Calculated results with some random noise added

| Crystal | Symmetry | Case | Method | Remark | Result |
|---|---|---|---|---|---|
| rock-salt MgO | - | Fe diffusing interstitially, neutral, unpaired electrons: 2 | approximate r2SCAN meta-GGA | - | energy barrier for three-dimensional migration 0.2 eV |
| orthorhombic F3Y | - | Hf diffusing interstitially, +4 charge state | approximate HSE06 hybrid DFT | The lowest form's or the saddle's largest moves, in the smaller cell and then in HSE06, add up to over 0.8 Å, so HSE06's value is less sure | migration energy barrier along the [0 1 0] direction 1.64 eV |
| ZrSiO4 | I41/amd | S migration by the vacancy mechanism, zircon-type, on O's site, paired with a vacancy of O, charge 0 | approximate r2SCAN meta-GGA | At the highest saddle the closed shell isn't the lowest electronic state | energy barrier for three-dimensional migration 3.93 eV |
| WC-type NTa | - | Ta-vacancy-assisted migration of Ta-site Pd | approximate r2SCAN meta-GGA | - | migration barrier within the (0 0 1) plane 2.44 eV |
| rhombohedral AlLaO3 | - | Si diffusing interstitially, +4 charge state | approximate r2SCAN meta-GGA | r2SCAN's barrier changed by +0.31 eV from the smaller supercell to the larger, so it may not be converged in the cell's size | energy barrier for three-dimensional migration 0.71 eV |
| tetragonal O3SrTi | - | O-vacancy-assisted migration of O-site F, +3 charge state | approximate r2SCAN meta-GGA | The guest and the vacancy have formal charges of one sign, so they may repel, and be kept together only by the definition | energy barrier for three-dimensional migration 0.56 eV |
| hexagonal La2O3 | - | P diffusing interstitially, +5 charge state | approximate r2SCAN meta-GGA | The lowest form's or the saddle's largest moves, in the smaller cell and then in HSE06, add up to over 0.8 Å, so HSE06's value is less sure | migration barrier within the (0 0 1) plane 2.59 eV |
| 3C-CSi | - | Ga diffusing interstitially, +3 charge state | approximate r2SCAN meta-GGA | - | energy barrier for three-dimensional migration 3.08 eV |
| garnet Al5O12Y3 | - | Sb diffusing interstitially, -1 charge state | approximate HSE06 hybrid DFT | In r2SCAN a form with the displaced host atom further from the guest, or the host further rearranged, lies up to 0.4 eV below the lowest compact form; The lowest form's or the saddle's largest moves, in the smaller cell and then in HSE06, add up to over 0.8 Å, so HSE06's value is less sure | energy barrier for three-dimensional migration 1.22 eV |
| ZnTe | F-43m | Hf migration by the interstitial mechanism, zinc-blende, charge +2 | approximate HSE06 hybrid DFT | - | energy barrier for three-dimensional migration 0.76 eV |
| anatase O2Ti | - | Cl diffusing interstitially, +1 charge state | approximate r2SCAN meta-GGA | - | migration barrier within the (0 0 1) plane 1.6 eV |
| zinc-blende CdTe | - | Si diffusing interstitially, +2 charge state | approximate HSE06 hybrid DFT | - | energy barrier for three-dimensional migration 0.72 eV |
| θ-Al2O3 | - | O-vacancy-assisted migration of O-site S, +2 charge state | approximate r2SCAN meta-GGA | - | migration energy barrier along the [0 1 0] direction 2.11 eV |
| β-Ga2O3 | - | O-vacancy-assisted migration of O-site N, +1 charge state | approximate r2SCAN meta-GGA | - | migration energy barrier along the [0 1 0] direction 2.5 eV |
| HfO2 | Pca21 | H migration by the interstitial mechanism, polar orthorhombic, charge +1 | approximate r2SCAN meta-GGA | - | migration energy barrier along the [0 0 1] direction 0.77 eV |
| fcc Rh | - | H diffusing interstitially | approximate r2SCAN meta-GGA | - | energy barrier for three-dimensional migration 0.39 eV |